Estimates for ideal, clean interfaces

GdScO3(100) on top of AlGaAs2(100) [zincblende (110)] by ML-r2SCAN+rVV10 -> work of interfacial separation 1.95 J/m²
Fm-3m Ir(110) on P4/mmm TaRu(110) by ML-r2SCAN+rVV10 -> work of interfacial separation 6.08 J/m²
SrHg(100) on top of CuAlTe2(001) by ML-r2SCAN+rVV10 (remark: this method failed a lab check: work of separation) -> work of interfacial separation 1.44 J/m²
I4/mmm ZrH2(101) on Pm-3m ScPd3(100) by ML-r2SCAN+rVV10 -> work of interfacial separation 2.91 J/m²
monoclinic MoO2(10-1) on top of As(0001) by ML-r2SCAN+rVV10 -> work of interfacial separation 0.45 J/m²
Au(100) on top of Ti2GaC(0001) by ML-r2SCAN+rVV10 -> work of interfacial separation 4.39 J/m²
In2O3(110) on top of ZnTiO3(10-14) by ML-r2SCAN+rVV10 -> work of interfacial separation 1.6 J/m²
Ce(111)/TaC(001) stack by ML-r2SCAN+rVV10 (remark: this method has passed no lab check, and failed one on pairs that react) -> work of separation (WoS) 2.76 J/m²
CoSn2(100) on top of TbMg(100) by ML-r2SCAN+rVV10 -> work of interfacial separation 2.63 J/m²
Ni3C(01-12) on top of SnTe(111) by ML-r2SCAN+rVV10 (remark: this method failed a lab check: work of separation) -> work of interfacial separation 2.2 J/m²
SrAg5(10-10) on top of TaN(11-20) [P-62m] by ML-r2SCAN+rVV10 -> work of interfacial separation 1.93 J/m²
Re(0001) on top of Li2Te(110) by ML-r2SCAN+rVV10 (remark: this method failed a lab check: work of separation) -> work of interfacial separation 1.25 J/m²
KBr(100) on top of AgCl(110) by ML-r2SCAN+rVV10 -> work of interfacial separation 0.4 J/m²
I4/mmm TiAl3(101) on R-3m Pt3Te4(0001) by ML-r2SCAN+rVV10 -> work of interfacial separation 1.55 J/m²
Mn2Au(110) on top of MoN(10-10) by ML-r2SCAN+rVV10 -> work of interfacial separation 2.87 J/m²
W5Si3(101) on top of MgPdF6(01-12) by ML-r2SCAN+rVV10 (remark: this method failed a lab check: work of separation) -> work of interfacial separation 4.47 J/m²